Values estimated by a neural network for possibly hypothetical materials

an ML model of a dielectric-dependent hybrid with spin–orbit coupling predicts that β-Al0.75In0.25GaO3/β-Al1.25In0.25Ga0.5O3 on β-Al0.25Ga1.75O3(001) (remark: this method failed a lab check) has a conduction-band edge of β-Al1.25In0.25Ga0.5O3 above that of β-Al0.75In0.25GaO3 of 0.23 eV.
an ML model of a dielectric-dependent hybrid with spin–orbit coupling predicts that β-Al0.75Ga1.25O3/β-Al0.75In0.25GaO3 on β-Al0.5Ga1.5O3(010) (remark: this method failed a lab check) has a valence-band edge of β-Al0.75Ga1.25O3 above that of β-Al0.75In0.25GaO3 of -0.01 eV.